Calculated results with some random noise added

Compound & Space group & System & Theory & Remark & Result \\
\hline
Y2O3 & Ia-3 & 0 state of mobile interstitial Si, bixbyite & approximate r2SCAN & - & migration barrier (in all three dimensions) 1.2 eV \\
CaF2 & Fm-3m & diffusing Ag interstitials with charge 0, fluorite-type, unpaired electrons: 1 & approximate r2SCAN & - & hopping barrier for long-range diffusion (in all three dimensions) 1.28 eV \\
wurtzite AlN & - & first-neighbour pair formed by interstitial H and one Zr atom in place of a host Al atom & approximate HSE06 & - & binding energy of the 0 complex 1.54 eV \\
GaSb & - & diffusing Br interstitials, q = +1, zinc-blende & approximate HSE06 & The final single points moved r2SCAN's barrier by -0.14 eV, so it depends on the k-points, or on which electronic state a run finds & kinetic barrier to long-range diffusion (in all three dimensions) 1.59 eV \\
alpha-quartz SiO2 & P3221 & nearest-neighbor pair of N on the O site and B at a Si site & approximate HSE06 & B_Si–N_O(+2) has rearranged away from the named sites; the host may rearrange around B_Si–N_O(+2) & pair binding energy (B_Si(+1) + N_O(+1) → B_Si–N_O(+2)) 3.05 eV \\
β-Si3N4 & P63/m & Mg on Si's site next to Mg on Si's site & approximate HSE06 & the host may rearrange around Mg_Si–Mg_Si(0) & binding energy associated with Mg_Si(0) + Mg_Si(0) → Mg_Si–Mg_Si(0) 1.46 eV \\
La2O3 & P-3m1 & migration of interstitial phosphorus, hexagonal, charge -1 & approximate r2SCAN & - & kinetic barrier to long-range diffusion (within the (0 0 1) plane) 1.41 eV \\
monoclinic ZrO2 & P21/c & Ge_Zr substitution paired with the Zr vacancy & approximate HSE06 & Ge_Zr–v_Zr(-4) may not be converged; Ge_Zr–v_Zr(-6) may not be converged & E_C − ε(-4/-6) 0.29 eV \\